- hexagonal La(0001) on hexagonal SrAgP(0001): ML-r²SCAN+rVV10 with HSE06 band edges (remark: this method failed a lab check) Schottky barrier height for electrons 0.7 eV
- hexagonal Ti(0001) on α-BiNbO<sub>4</sub>(010): ML-r²SCAN+rVV10 with HSE06 band edges (remark: this method failed a lab check) Schottky barrier height for electrons 0.6 eV
- orthorhombic AuSn<sub>4</sub>(010) on orthorhombic PtGeSe(010): ML-r²SCAN+rVV10 with HSE06 band edges (remark: this method failed a lab check) Schottky barrier height for electrons 0.3 eV
- hexagonal Zr<sub>5</sub>Ge<sub>3</sub>(10-10) on monoclinic HfSe<sub>3</sub>(001): ML-r²SCAN+rVV10 with HSE06 band edges (remark: this method failed a lab check) Schottky barrier height for electrons 0.0 eV
- P4/mmm TiAl(101) on Fm-3m Mg2Si(111): ML-r²SCAN+rVV10 with HSE06 band edges (remark: this method failed a lab check) Schottky barrier height for electrons 0.0 eV
- P63/mmc Mg(10-11) on P21/c Bi2O3(10-1): ML-r²SCAN+rVV10 with HSE06 band edges (remark: this method failed a lab check) Schottky barrier height for electrons 0.6 eV
- cubic Co<sub>2</sub>MnSi(110) on orthorhombic Pb<sub>3</sub>O<sub>4</sub>(100): ML-r²SCAN+rVV10 with HSE06 band edges (remark: this method failed a lab check) Schottky barrier height for electrons 0.2 eV
- P4/mmm TiAl(101) on I-42d CdSiAs2(110): ML-r²SCAN+rVV10 with HSE06 band edges (remark: this method failed a lab check) Schottky barrier height for electrons 0.5 eV
- C49 ZrSi<sub>2</sub>(021) on InSe(0001) [P-6m2]: ML-r²SCAN+rVV10 with HSE06 band edges (remark: this method failed a lab check) Schottky barrier height for electrons 0.1 eV
- L21 Co<sub>2</sub>MnAl(100) on rhombohedral CuAlO<sub>2</sub>(01-12): ML-r²SCAN+rVV10 with HSE06 band edges (remark: this method failed a lab check) Schottky barrier height for electrons 1.5 eV
- orthorhombic W<sub>2</sub>C(111) on cubic BeSe(100): ML-r²SCAN+rVV10 with HSE06 band edges (remark: this method failed a lab check) Schottky barrier height for electrons 1.8 eV
- C2/m TaAs2(20-1) on C2/c LiTa3O8(110): ML-r²SCAN+rVV10 with HSE06 band edges (remark: this method failed a lab check) Schottky barrier height for electrons 0.7 eV
- A15 Nb<sub>3</sub>Au(100) on c-BN(110): ML-r²SCAN+rVV10 with HSE06 band edges (remark: this method failed a lab check) Schottky barrier height for electrons 2.9 eV
- bcc Cs(111) on tetragonal Ba<sub>4</sub>Sb<sub>2</sub>O(001): ML-r²SCAN+rVV10 with HSE06 band edges (remark: this method failed a lab check) Schottky barrier height for electrons -0.2 eV
- pyrite-type PdAs<sub>2</sub>(100) on orthorhombic SrZnO<sub>2</sub>(100), coincidence cell 2: ML-r²SCAN+rVV10 with HSE06 band edges (remark: this method failed a lab check) Schottky barrier height for electrons 2.4 eV
- cubic TaC(100) on tetragonal HfO<sub>2</sub>(101), coincidence cell 2: ML-r²SCAN+rVV10 with HSE06 band edges (remark: this method failed a lab check) Schottky barrier height for electrons 2.0 eV
- AlB2-type YSi<sub>2</sub>(10-10) on tetragonal Bi<sub>2</sub>O<sub>2</sub>Se(112): ML-r²SCAN+rVV10 with HSE06 band edges (remark: this method failed a lab check) Schottky barrier height for electrons -0.5 eV
- bcc Mo(110) on trigonal La<sub>2</sub>O<sub>3</sub>(01-11): ML-r²SCAN+rVV10 with HSE06 band edges (remark: this method failed a lab check) Schottky barrier height for electrons 1.6 eV
- Fm-3m Au(111) on P-4m2 InGaSb2(100) [zincblende (110)]: ML-r²SCAN+rVV10 with HSE06 band edges (remark: this method failed a lab check) Schottky barrier height for electrons 0.0 eV
- Im-3m Cr(110) on Fm-3m LaN(100): ML-r²SCAN+rVV10 with HSE06 band edges (remark: this method failed a lab check) Schottky barrier height for electrons -0.4 eV
- rutile RuO<sub>2</sub>(100) on ε-GaSe(0001): ML-r²SCAN+rVV10 with HSE06 band edges (remark: this method failed a lab check) Schottky barrier height for electrons 1.7 eV
- fluorite-type PrH<sub>2</sub>(111) on pyrochlore Ca<sub>2</sub>Ta<sub>2</sub>O<sub>7</sub>(110): ML-r²SCAN+rVV10 with HSE06 band edges (remark: this method failed a lab check; 4f levels left out) Schottky barrier height for electrons 0.6 eV
- cubic FeNi<sub>3</sub>(111) on hexagonal BeO(10-10): ML-r²SCAN+rVV10 with HSE06 band edges (remark: this method failed a lab check) Schottky barrier height for electrons 5.1 eV
- α-MoB(001) on zinc-blende ZnTe(100): ML-r²SCAN+rVV10 with HSE06 band edges (remark: this method failed a lab check) Schottky barrier height for electrons 1.5 eV
- Im-3m Ra(110) on Fm-3m CeO2(110): ML-r²SCAN+rVV10 with HSE06 band edges (remark: this method failed a lab check) Schottky barrier height for electrons 0.8 eV
- Pm-3m LaPd3(111) on Pm-3m LaAlO3(110), fit 2: ML-r²SCAN+rVV10 with HSE06 band edges (remark: this method failed a lab check) Schottky barrier height for electrons 1.0 eV
- cubic ThN(100) on cubic RuSi(110): ML-r²SCAN+rVV10 with HSE06 band edges (remark: this method failed a lab check) Schottky barrier height for electrons 0.5 eV
- hexagonal C(0001) on cubic GaAs(111)B: ML-r²SCAN+rVV10 with HSE06 band edges (remark: this method failed a lab check) Schottky barrier height for electrons 1.3 eV
- Fm-3m PtSn2(110) on P42/mnm MgF2(100), fit 2: ML-r²SCAN+rVV10 with HSE06 band edges (remark: this method failed a lab check) Schottky barrier height for electrons 2.7 eV
- hexagonal MoN(10-10) on tetragonal Zn<sub>3</sub>P<sub>2</sub>(100): ML-r²SCAN+rVV10 with HSE06 band edges (remark: this method failed a lab check) Schottky barrier height for electrons 0.7 eV
- cubic MgPd(110) on rock-salt LiF(100), coincidence cell 2: ML-r²SCAN+rVV10 with HSE06 band edges (remark: this method failed a lab check) Schottky barrier height for electrons 5.1 eV
- fcc Au(111) on trigonal BaMg<sub>2</sub>Sb<sub>2</sub>(0001): ML-r²SCAN+rVV10 with HSE06 band edges (remark: this method failed a lab check) Schottky barrier height for electrons 0.6 eV